## monoclinic MgBe<sub>2</sub>HgSe<sub>4</sub> in Cm
ML-r2SCAN+rVV10 results
average electron effective mass: 0.240 m0

## monoclinic C<sub>17</sub>H<sub>13</sub>CuN<sub>3</sub>O<sub>6</sub> in C2
ML-r2SCAN+rVV10 results
hole mass: 16.8 m0

## hexagonal IrRu<sub>7</sub> in P-6m2
ML-DFT (r2SCAN) results
remark: without LO-TO splitting
highest-frequency Γ mode without LO–TO splitting: 250 1/cm

## orthorhombic InSbO<sub>3</sub> in Cmc2<sub>1</sub>
ML-DFT (r2SCAN) results
optical dielectric constant calculated with r2SCAN: 4.93

## monoclinic LaYGe<sub>2</sub>O<sub>7</sub> in Cm
ML-DFT (r2SCAN) results
average linear thermal expansion coefficient at 300 K: 4.2 ppm/K

## palladium(001) on top of antimony trioxide (100)
ML-r2SCAN+rVV10 with HSE06 band edges results
electron Schottky barrier: 1.63 eV

## cubic Mg<sub>24</sub>CoCu<sub>2</sub>Au<sub>6</sub> in F-43m
ML-DFT (r2SCAN) results
formation enthalpy: -0.28 eV/atom

## orthorhombic ZnCdTe<sub>2</sub> in Pmc2<sub>1</sub>, (120) surface, from the bulk band edges
ML-r2SCAN+rVV10 results
IP: 5.39 eV

## La2Fe3Ru in P-6, (11-21) surface
ML-DFT (r2SCAN) results
vacuum work function: 2.98 eV

## tetragonal Ta<sub>8</sub>Cu<sub>2</sub>MoPt<sub>8</sub>W in I4/mmm
ML-DFT (r2SCAN) results
estimated E<sub>g</sub>: 0.00 eV

## Mg2PtAg in P4/mmm, (113) surface
ML-DFT (r2SCAN) results
vacuum work function: 3.93 eV

## trigonal Li<sub>2</sub>Mg<sub>3</sub>Al<sub>2</sub>NiS<sub>8</sub> in P-3
ML-DFT (r2SCAN) results
bulk modulus K: 59 GPa

## Mo2SeS3 in P3m1, P on S's site
ML-hybrid DFT (HSE06) results
remark: further charges may be stable
trap level E<sub>t</sub> − E<sub>v</sub> (+1/0): 0.01 eV

## cubic Nd<sub>3</sub>ZnO in Pm-3m, (310) surface
ML-r2SCAN+rVV10 results
vacuum work function: 2.89 eV

## tetragonal ZrAu<sub>2</sub>Al<sub>2</sub> in I4/mmm, (114) surface
ML-DFT-PBEsol results
surface energy: 1.46 J m-2

## cubic AuF in Fm-3m
ML-DFT (r2SCAN) results
formation enthalpy: -0.47 eV/atom